Estimated by a model fitted to DFT

According to ML-predicted HSE06, a complex of interstitial Mn and interstitial Mn in hexagonal La2O3 [P-3m1] (remark: shallow levels aren't counted) has a +2/+1 thermodynamic level (from VBM) of 3.48 eV.

According to estimated HSE06, C at an Al site paired with substitutional Ga on the Al sublattice in zinc-blende AlAs [F-43m] (remark: shallow levels aren't counted) has a E(0/-1) − E_VBM of 1.64 eV.

At the estimated HSE06 level, the Al_Mo-Mg_Mo pair in molybdenite (MoS2) [P63/mmc] (remark: shallow levels aren't counted) shows a thermodynamic charge transition level (-2/-3) from the valence band of 1.11 eV.

At the surrogate HSE06 level, Mn on the Ga site paired with a Mo atom occupying a Ga site in wurtzite GaN [P63mc] (remark: shallow levels aren't counted) shows a +1/0 thermodynamic level (from VBM) of 1.83 eV.

At the surrogate HSE06 level, the Te_O substitutional defect immediately neighbouring F occupying one O site in alpha-Al2O3 [R-3c] (remark: shallow levels aren't counted) shows a transition level above valence band (+3/+2) of 1.37 eV.

According to surrogate HSE06, Nb on Be's site next to interstitial Fe in wurtzite BeO [P63mc] (remark: shallow levels aren't counted) has a (-1/-2) level measured from the valence band maximum of 8.58 eV.

According to ML-HSE06, a nearest-neighbor pair of a Ni interstitial and an Y atom occupying a Ga site in β-Ga2O3 (remark: shallow levels aren't counted) has a E(+2/+1) − E_VBM of 2.48 eV.

At the surrogate HSE06 level, Ti substituting for W directly beside Ta at a site normally held by W in tungstenite (WS2) [P63/mmc] (remark: shallow levels aren't counted) shows a (-1/-2) level measured from the valence band maximum of 0.68 eV.

According to ML-estimated HSE06, the 1NN complex of a single Nb atom replacing Hf with substitutional Nb on the Hf site in monoclinic HfO2 (remark: shallow levels aren't counted) has an energy of the 0/-1 transition above the valence band top of 4.45 eV.

According to surrogate HSE06, one C atom in place of a host Zr atom in the first coordination shell of a single N atom replacing O in monoclinic ZrO2 [P21/c] (remark: shallow levels aren't counted) has a position of the +3/-1 level above the VBM of 2.33 eV.

According to ML-predicted HSE06, B on Si's site next to Y on Si's site in alpha-quartz SiO2 (remark: shallow levels aren't counted) has a ε(0/-1) referenced to the valence band edge of 2.24 eV.

According to ML-HSE06, the Te vacancy directly beside the C_Te substitutional defect in zinc-blende ZnTe (remark: shallow levels aren't counted) has a transition level for 0/-2 relative to the VBM of 1.54 eV.

According to ML-estimated HSE06, an Al atom occupying an Y site paired with a Cl_O substitution in bixbyite Y2O3 (remark: shallow levels aren't counted) has a 0/-1 charge-state transition energy above the VBM of 5.33 eV.

According to ML-estimated HSE06, the Mn_Ga substitutional defect immediately neighbouring substitutional Mg on the Ga site in zinc-blende GaP [F-43m] (remark: shallow levels aren't counted) has a position of the 0/-1 level above the VBM of 0.06 eV.

At the ML-predicted HSE06 level, a sodium atom at an interstitial site beside a copper interstitial in bulk 2H-WSe2 (remark: shallow levels aren't counted) shows a (+2/+1) level measured from the valence band maximum of 0.97 eV.

At the ML-HSE06 level, a nearest-neighbor pair of Y on the Hf site and Nb on the Si site in HfSiO4 [I41/amd] (remark: shallow levels aren't counted) shows a thermodynamic -1/-2 level above the valence band of 5.87 eV.

According to estimated HSE06, a complex of the Si vacancy and a Li_i interstitial in 4H-SiC (remark: shallow levels aren't counted) has a transition level for +1/0 relative to the VBM of 0.22 eV.

According to surrogate HSE06, C substituting for O next to a La_Sr substitution in tetragonal SrTiO3 (remark: shallow levels aren't counted) has an energy of the +5/+1 transition above the valence band top of 2.58 eV.

According to surrogate HSE06, substitutional Ge on the Mg site and one Na atom in place of a host Mg atom on neighbouring sites in rock-salt MgO (remark: shallow levels aren't counted) has a ε(-2/-3) referenced to the valence band edge of 6.54 eV.

According to estimated HSE06, a Ni atom at an interstitial site beside Pd at a Si site in diamond cubic Si [Fd-3m] (remark: shallow levels aren't counted) has an energy of the +1/0 transition above the valence band top of 0.27 eV.

At the ML-HSE06 level, a single Sr atom replacing In adjacent to substitutional La on the In site in bixbyite In2O3 (remark: shallow levels aren't counted) shows a thermodynamic 0/-1 level above the valence band of 0.85 eV.

At the ML-HSE06 level, Fe on Al's site next to Ti on Al's site in w-AlN (remark: shallow levels aren't counted) shows a thermodynamic charge transition level (0/-1) from the valence band of 4.06 eV.

At the ML-HSE06 level, C replacing O adjacent to vanadium in an interstitial position in rutile (titania) (remark: shallow levels aren't counted) shows an E(-2/-1) - E_VBM of 3.33 eV.

At the ML-estimated HSE06 level, substitutional Na on the Hf site adjacent to the W_Hf substitutional defect in HfZrO4 [Pc] (an ordered alloy) (remark: shallow levels aren't counted) shows a transition level for -3/-4 relative to the VBM of 5.16 eV.

At the surrogate HSE06 level, a nearest-neighbor pair of N substituting for C and K in place of one C atom in C [Fd-3m] (remark: shallow levels aren't counted) shows a +2/+1 thermodynamic level (from VBM) of 0.22 eV.

According to ML-estimated HSE06, C on Ce's site next to Ca on Ce's site in ceria (CeO2) [Fm-3m] (remark: shallow levels aren't counted) has a location of ε(-1/-2) above the valence band edge of 1.28 eV.

At the ML-estimated HSE06 level, the O-on-Ge substitution paired with Be substituting for Ge at nearest-neighbour distance in rutile GeO2 (remark: shallow levels aren't counted) shows a E(+1/0) − E_VBM of 0.73 eV.

According to ML-estimated HSE06, Sb at a site normally held by La with a single Ga atom replacing Al as its nearest neighbour in rhombohedral LaAlO3 [R-3c] (remark: shallow levels aren't counted) has a ε(+2/0) − E_V of 3.12 eV.

At the ML-estimated HSE06 level, the Cu_Ga substitutional defect and Na at an interstitial site side by side in zinc-blende GaAs (remark: shallow levels aren't counted) shows a 0/-1 charge-state transition energy above the VBM of 0.16 eV.

According to estimated HSE06, the Re_Si-V_N complex in β-Si3N4 [P63/m] (remark: shallow levels aren't counted) has a transition level for +1/0 relative to the VBM of 1.9 eV.

According to surrogate HSE06, Be on the B site paired with interstitial Fe in cubic BN (remark: shallow levels aren't counted) has a +1/0 ionization level above the VBM of 2.38 eV.

According to estimated HSE06, substitutional C on the O site as a nearest neighbour of the F-on-O substitution in wurtzite ZnO [P63mc] (remark: shallow levels aren't counted) has a +3/+1 thermodynamic level (from VBM) of 0.38 eV.